Estimates for ideal, clean interfaces

Crystal  Theory  Remark  Work of separation [J/m²]
tetragonal Ta5Si3(211)/cubic TmAu(110)  ML-r2SCAN+rVV10  -  2.88
hexagonal WS2(0001)/orthorhombic CaCl2(100)  ML-r2SCAN+rVV10  -  0.16
cubic ZrB12(110)/η′-Cu6Sn5(001)  ML-r2SCAN+rVV10  -  2.5
cubic LaPd3(100)/α-Pt2Si(101)  ML-r2SCAN+rVV10  -  3.08
tetragonal MnGa(001)/tetragonal ZrAl3(001)  ML-r2SCAN+rVV10  -  3.96
cubic Sc3InN(110)/tetragonal MgF2(100)  ML-r2SCAN+rVV10  this method failed a lab check: work of separation  1.06
fcc Al(111)/orthorhombic Co2Si(100)  ML-r2SCAN+rVV10  -  4.45
cubic YSe(100)/tetragonal LaCuOSe(102)  ML-r2SCAN+rVV10  this method failed a lab check: work of separation  1.15
B27-TiB(001)/hexagonal LaSeF(10-10)  ML-r2SCAN+rVV10  this method failed a lab check: work of separation  1.62
P42/mnm MgF2(100) on R-3 CaMgC2O6(10-14)  ML-r2SCAN+rVV10  -  0.86
hexagonal Ti3Se4(10-10)/cubic Ge(111)  ML-r2SCAN+rVV10  this method failed a lab check: work of separation  1.39
tetragonal Cu2HgSiTe4(001)/orthorhombic SiSe2(010)  ML-r2SCAN+rVV10  -  0.43